Estimates, from a fitted model

For each compound: ML-estimated thermal conductivity [W m⁻¹ K⁻¹]; ML-estimated atomic volume [Å³/atom]; ML-estimated shear modulus [GPa]; ML-estimated formation enthalpy per atom [eV/atom]; ML-estimated Debye temperature [K]
SrGeP2: 5.4 23.9 25 -0.69 289
Sr1.99La0.01Nb2O7: 1.4 13.66 59 -3.19 426
Sr3Zr2Se7: 0.9 27.5 28 -1.90 240
In7Na3K9P2As9: 1.2 29.0 14 -0.52 207
Fe3InAs2Se2O9: 2.2 14.60 31 -1.37 335
BiIn2Ta4: 6.0 20.2 51 -0.07 213
RbZnP3O9: 1.6 15.05 24 -2.42 366
Ag4CaSb2: 7.8 22.0 14 -0.29 164